ML-r2SCAN+rVV10 predicts that a (110)-oriented surface of tin dioxide [P4_2/mnm] has a valence band maximum below the vacuum level of 7.74 eV.

ML-r²SCAN gives the (111) surface of Sc2TiO4 [P-4] a valence band maximum below the vacuum level of 2.97 eV.

ML-r²SCAN gives a (331)-oriented surface of As4GeO8 [F-43m] a valence band maximum below the vacuum level of 6.24 eV.

ML-GGA-PBEsol predicts that the (10-10) surface of Cs3Ga3(TeO6)(AsO4)2 [P321] has a valence band maximum below the vacuum level of 5.66 eV.

ML-r²SCAN gives a (100)-oriented surface of magnesium orthotitanate [Pnma] a valence band maximum below the vacuum level of 6.07 eV.

ML-r²SCAN gives a (010)-oriented surface of ordered MgGe0.5Si0.5N2 [Pc] a valence band maximum below the vacuum level of 5.02 eV.

ML-r²SCAN gives the (100) surface of Mg3B9As5O26 [I212121] a valence band maximum below the vacuum level of 7.07 eV.

ML-r²SCAN predicts that a (100)-oriented surface of copper titanium oxide (Cu2TiO3) [C2/m] has a valence band maximum below the vacuum level of 4.97 eV.

ML-r²SCAN predicts that a (010)-oriented surface of sodium gallium fluoride (Na2GaF5) [Cmcm] has a valence band maximum below the vacuum level of 8.28 eV.

ML-r²SCAN gives a (100)-oriented surface of hafnium molybdenum nitride (Hf11MoN16) [P-4] a valence band maximum below the vacuum level of 3.59 eV.

ML-r²SCAN predicts that a (101)-oriented surface of yttrium tantalum oxide (YTa3O9) [P2_1/m] has a valence band maximum below the vacuum level of 7.11 eV.

ML-r²SCAN gives a (100)-oriented surface of magnesium nickel oxide (MgNiO2) [P-1] a valence band maximum below the vacuum level of 4.83 eV.